Estimated by a model fitted to DFT

Q: What does ML-estimated HSE06 give for one Sn atom in place of a host Zr atom adjacent to Re at a site normally held by Zr in monoclinic ZrO2 (P21/c)?
A: The binding energy (positive if they attract) (Re_Zr(+2) + Sn_Zr(0) → Re_Zr–Sn_Zr(+2)) is 0.19 eV.

Task: estimate the estimated HSE06 result for Pd on C's site next to a vacancy of C in 3C-SiC (F-43m) (remark: shallow levels aren't counted).
Answer: ε(0/-1) − E_V 1.99 eV

Task: estimate the ML-HSE06 result for a N_i interstitial beside a vacancy on the Hf site in m-HfO2.
Answer: fixed-charge binding energy (q = -2) 4.74 eV

Q: What does estimated HSE06 give for the 1NN complex of Li occupying one Al site with a single Mo atom replacing Al in α-Al2O3 (remark: shallow levels aren't counted)?
A: The transition level above valence band (0/-1) is 3.55 eV.